According to ML-r2SCAN meta-GGA, ordered Ta0.5Nb0.5Al3 (P4/mmm, No. 123) has a colour CIELAB (L*) of 78.1.